None of the values below was calculated or measured; each is a machine-learned estimate of what the named method would yield. Some random noise has been added.

The ML-estimated HSE06 value of the binding energy (positive if they attract) (between neutral defects) for the (Pd<sub>i</sub> + C<sub>O</sub>) complex in bixbyite indium oxide is 2.4 eV.
When an interface holding 6.6 atoms/nm² of N between AgMg(110) and CuAl2-structured W2B(101) (remark: not checked against measurements) is treated with ML-estimated r2SCAN, the work of separation after relaxation is 1.9 J/m^2.
Result for Te on Se's site next to interstitial O in 2H-WSe2 (P63/mmc), ML-estimated HSE06 level, pair binding energy for neutral pair from neutral constituents (> 0 is attractive): 0.10 eV.
System: Cu(111) deposited over 9.3e14 atoms/cm² of C on K2NiF4-structured Sr2TiO4(001) (remark: not checked against measurements); functional: ML-estimated r2SCAN; interfacial work of separation (both surfaces relaxed, impurity retained by the one that binds it more strongly): about 0.6 J/m^2.
ML-estimated r²SCAN+rVV10 predicts the work of separation after relaxation for Rh(001) in contact with monazite-structured LaPO4(010) across an interface containing 7.0e14 S atoms per square centimetre (remark: this method failed a lab check: a work of adhesion's change between two substrates) to be about 0.4 J/m^2.
In the ML-estimated r2SCAN description of a substitutional Sn atom at the plane of contact between ScB12 and Si(001) (remark: an idealized interface), the energy of segregation (dopant at the optimal interface site minus dopant in the semiconductor) is -0.32 eV.
The binding energy (positive if they attract) (between neutral defects) that ML-estimated HSE06 assigns to the Ag_i–F_N center in wurtzite GaN (P63mc) is about 1.94 eV.
Using ML-estimated r2SCAN, we find that the solute segregation energy (energy with the dopant at its preferred interface site less that with it in the semiconductor) for the O interstitial in the interfacial region of Zr5Ge3/Si(110) (remark: an idealized interface) is -0.33 eV.
When the Ru_Zn–Au_i complex in zinc blende ZnS is treated with ML-estimated HSE06, the E_bind (> 0 is attractive) for neutral defects is about 2.9 eV.
The table lists the ML-estimated r²SCAN+rVV10 film-substrate work of separation (including relaxation, with the impurity remaining on the surface where it is more stable) for Pd(111) on TiO2(101) (rutile type) with a sheet density of 4.0e14 N atoms per cm² between them (remark: this method failed a lab check: a work of adhesion's change between two substrates) as about 0.4 J/m^2.
The ML-estimated r2SCAN result for the segregation energy (negative when the best interface site is more stable than a site inside the semiconductor) of a-Zr0.9Al0.1O1.95 on Si(001) with an extra Al atom between lattice sites at the interface (remark: an idealized interface; a learned potential made the glass) is -1.6 eV.
For interstitial Cl at the plane of contact between NiAs and SiGe(001) (remark: an idealized interface), the segregation energy per atom (most stable interface position minus a position inside the semiconductor) expected from ML-estimated r2SCAN is -3.6 eV.
In the case of a S atom occupying a N lattice site neighboring an interstitial Cr atom in alpha-GaN, the binding energy of the complex (neutral pair from neutral constituents, isolated defects minus complex) from ML-estimated HSE06 is 1.10 eV.
If you need the binding energy (positive if they attract) (between neutral defects) for In(Ge)–Oᵢ in zinc-blende Si₀.₅Ge₀.₅ (ordered alloy), ML-estimated HSE06 gives about 0.4 eV.
